# Neural-network predictions for real and hypothetical materials

Mn3 O16 P4 Sn1 (I-42d, #122) by ML-r²SCAN+U → bulk modulus 102 GPa
C19H13BrO2 (P21, #4) by ML-r²SCAN+rVV10 → bulk modulus 11.8 GPa
Ca1 N8 Zr7 (Fm-3m, #225) by ML-r2SCAN meta-GGA → bulk modulus 245 GPa
As1 Hg1 P1 (P3m1, #156) by ML-r2SCAN meta-GGA → bulk modulus 21.9 GPa
Au2 Bi5 Cu5 Ga1 Pd3 (P-1, #2) by ML-r2SCAN meta-GGA → bulk modulus 94 GPa
Ca2 Na2 O10 Sn1 Ta2 (C2/m, #12) by ML-r2SCAN meta-GGA → bulk modulus 102 GPa
Fe1 Mg2 Pt1 (P63/mmc, #194) by ML-r2SCAN meta-GGA → bulk modulus 96 GPa
Na(SnH4ON2)Cl·H2O (C2) by ML-r²SCAN+rVV10 → bulk modulus 23.6 GPa
Mg3 O8 Sb2 (R-3m, #166) by ML-r2SCAN meta-GGA → bulk modulus 100 GPa
Mg2As2O7 (magnesium pyroarsenate) (P21/c, #14) by ML-r2SCAN meta-GGA → bulk modulus 105 GPa
C3 N3 O1 Ti8 (R-3m, #166) by ML-r2SCAN meta-GGA → bulk modulus 242 GPa
Au1 Bi1 C2 Zr4 (P-6m2, #187) by ML-r2SCAN meta-GGA → bulk modulus 139 GPa
Ge2 Ir1 Y1 (Cmcm, #63) by ML-r2SCAN meta-GGA → bulk modulus 126 GPa
Mg1 Si1 Sn1 (P-62m, #189) by ML-r2SCAN meta-GGA → bulk modulus 57 GPa
Cr4 O3 Te1 Zn20 (I222, #23) by ML-r2SCAN meta-GGA → bulk modulus 88 GPa
O6 Sc3 Sr1 (I41/a, #88) by ML-r²SCAN+U → bulk modulus 132 GPa